Machine-learning estimates, not calculations

4H-SiC, P substituting for Si beside Hf in place of one C atom; surrogate HSE06; energy lowering upon pairing, Hf_C(0) + P_Si(+1) → Hf_C–P_Si(+1) 0.83 eV
tetragonal SrTiO3, Al replacing a Sr atom paired with Ge at a Sr site; estimated HSE06; binding energy of the pair in charge state -2 0.26 eV
zinc-blende SiGe, Sb on the Si sublattice as a nearest neighbour of a single Co interstitial, an ordered alloy; ML-HSE06; pair binding energy (Sb_Si(+1) + Co_i(0) → Sb_Si–Co_i(+1)) 0 eV
rutile TiO2 [P42/mnm], Lu_Ti-V_Ti pair; ML-HSE06; neutral binding energy 0.06 eV
α-quartz SiO2 [P3221], Cu_i-Na_i complex; ML-HSE06; Fermi-level-dependent binding energy at the conduction band's bottom -0.01 eV
sinoite (Si2N2O), N_O-S_N pair; ML-HSE06; binding energy evaluated at the conduction band's bottom -0.3 eV
cubic magnesium oxide (MgO) [No. 225], complex of a Na-on-Mg substitution and a vanadium interstitial defect; estimated HSE06; binding energy (positive if they attract) (Fermi level at the valence band's top) 1.3 eV
zinc-blende InP, Co_i interstitial beside a F atom occupying a P site; surrogate HSE06; binding energy (positive if they attract) (F_P(0) + Co_i(+1) → F_P–Co_i(+1)) 0.74 eV
θ-Al2O3, Al on O's site next to Sc on Al's site; ML-predicted HSE06; binding energy, neutral complex from neutral partners 0.54 eV
HfZrO4 [Pc], first-neighbour pair formed by Te substituting for O and the As-on-Zr substitution, an ordered alloy; surrogate HSE06; association energy for As_Zr(+1) + Te_O(0) → As_Zr–Te_O(+1) 1.5 eV
wurtzite AlN, nearest-neighbour pair of a single N vacancy and the N vacancy; ML-estimated HSE06; pair binding energy at total charge +2 -0.35 eV
hexagonal La2O3, Mn on La's site next to interstitial Co; ML-predicted HSE06; binding energy at E_F = the conduction band's bottom 0.64 eV
cubic CdTe, single Li interstitial immediately neighbouring Ga occupying one Cd site; estimated HSE06; binding energy when E_F lies at the valence band's top -0.32 eV
crystalline InGaZnO4, with Ga and Zn ordered in rows, substitutional Al on the Zn site directly beside Y at a site normally held by In; ML-estimated HSE06; binding energy at E_F = the valence band's top 0.02 eV
c-BN, Cu at an interstitial site immediately neighbouring Si at a site normally held by B; surrogate HSE06; binding energy (positive if they attract) (Fermi level at the conduction band's bottom) 1.88 eV
HfO2 [Pca21], Na_Hf substitutional defect and Ti occupying one Hf site on neighbouring sites; ML-HSE06; binding energy evaluated at mid-gap 0.4 eV
zinc-blende GaP, Be on Ga's site next to Se on P's site; ML-estimated HSE06; fixed-charge binding energy (q = 0) 0.61 eV
β-Si3N4 [P63/m], Ag replacing a Si atom next to Na substituting for Si; ML-HSE06; equilibrium binding energy at mid-gap -1.08 eV
bulk 2H-WSe2, nearest-neighbor pair of a manganese interstitial and substitutional sulfur on the selenium sublattice; estimated HSE06; binding energy (positive if they attract) (S_Se(0) + Mn_i(+1) → S_Se–Mn_i(+1)) 0.11 eV
zinc-blende GaAs, S on As's site next to Ta on Ga's site; ML-HSE06; charge-neutral pair binding energy 0.38 eV
wurtzite ZnO, Lu_Zn-Li_i complex; ML-estimated HSE06; binding energy of the complex formed via Lu_Zn(+1) + Li_i(+1) → Lu_Zn–Li_i(+2) -0.47 eV
rutile GeO2, Cl at an interstitial site immediately neighbouring a single H interstitial; ML-HSE06; binding energy, neutral complex from neutral partners 2.56 eV
cubic diamond (C), interstitial Cr and Na at an interstitial site on neighbouring sites; ML-estimated HSE06; neutral binding energy 3.03 eV
bixbyite In2O3, nearest-neighbour configuration of substitutional Cd on the In site and S occupying one O site; ML-estimated HSE06; binding energy for Cd_In(-1) + S_O(+6) → Cd_In–S_O(+5) 3.33 eV
fluorite CaF2, Re on Ca's site next to a vacancy of Ca; surrogate HSE06; energy gain upon Re_Ca(+3) + v_Ca(-2) → Re_Ca–v_Ca(+1) 2.5 eV
bulk 2H-WS2, La on W's site next to Nb on W's site; ML-HSE06; binding energy (positive if they attract) (La_W(0) + Nb_W(-1) → La_W–Nb_W(-1)) 0.17 eV
hexagonal GaN, S in place of one N atom next to a vacant N site; ML-predicted HSE06; pair binding energy for a Fermi level at mid-gap -0.25 eV
zircon (ZrSiO4), first-neighbour pair formed by a single O vacancy and Zn at a site normally held by Si; estimated HSE06; fixed-charge binding energy (q = 0) 2.84 eV
monoclinic Ga2O3, As substituting for Ga paired with one C atom in place of a host O atom at nearest-neighbour distance; ML-predicted HSE06; energy lowering upon pairing, As_Ga(+1) + C_O(0) → As_Ga–C_O(+1) 1.56 eV
silicon, extra Li atom between lattice sites directly beside an extra Li atom between lattice sites; surrogate HSE06; charge-conserving binding energy for Li_i(+1) + Li_i(+1) + 2 e⁻ → Li_i–Li_i(0) -0.03 eV
cubic ZnSe, Be_Zn-Ta_Zn complex; ML-estimated HSE06; charge-conserving binding energy for Be_Zn(0) + Ta_Zn(0) → Be_Zn–Ta_Zn(0) 0.12 eV
bulk 2H-MoS2, nearest-neighbor pair of zirconium at a molybdenum site and boron replacing a molybdenum atom; surrogate HSE06; neutral binding energy 0.9 eV